Calculated results with some random noise added

Task: estimate the approximate HSE06 result for strontium substituting for lanthanum adjacent to calcium substituting for lanthanum in rhombohedral perovskite AlLaO3.
Answer: donor level (0/+) above Ev -0.1 eV

Task: estimate the approximate HSE06 result for sulfur on a lattice site adjacent to nitrogen on a lattice site in diamond cubic Si.
Answer: E_bind (positive if bound) for Fermi energy at mid-gap 2.65 eV

Q: What does approximate r2SCAN give for Au migration by the interstitial mechanism in SiC (space group P63mc) (4H, charge -1)?
A: The (0 0 1) in-plane migration barrier is 1.39 eV.

Task: estimate the approximate HSE06 result for phosphorus substituting for silicon adjacent to phosphorus substituting for silicon in β-N4Si3 (remark: some electrons of P_Si–P_Si(-4) may be the host's own; P_Si–P_Si(-4) may not be converged; some electrons of P_Si(-3) may be the host's own).
Answer: E_bind (positive if bound) for (P(Si)-P(Si))′′′′ from P(Si)′′′ + P(Si)′ -0.48 eV